Estimated by a model fitted to DFT

fcc Co(111)/monoclinic BiO2(111) interface by ML-r2SCAN+rVV10 (remark: this method failed a lab check: work of separation) => work of interfacial separation 3.81 J m⁻²
orthorhombic CoGe2(110)/cubic HfO2(111) interface by ML-r2SCAN+rVV10 (remark: this method failed a lab check: work of separation) => work of interfacial separation 1 J m⁻²
P6/mmm TiB2(10-11) on Pmc21 ScAlN2(010) [wurtzite (10-10)] by ML-r2SCAN+rVV10 (remark: this method failed a lab check: work of separation) => work of interfacial separation 2.43 J m⁻²
cubic Yb(111)/tetragonal Sn(101) interface by ML-r2SCAN+rVV10 => work of interfacial separation 1.84 J m⁻²